formula & space group & method & crystallographic density D$_x$ [g cm⁻³] \\
\hline
BaCa$_2$MoN$_4$ & Pmn2$_1$ & ML-rev-vdW-DF2 & 4.27 \\
Cs3Fe3Ru4O16 & P-43m & ML-r2SCAN+U & 5.30 \\